Approximate values from a learned model for real and hypothetical materials:

trigonal CaMg2Sb2(0001) deposited on monoclinic Ga2O3(100) by ML-r²SCAN+rVV10 with HSE06 band edges => valence offset (film less substrate) 4.10 eV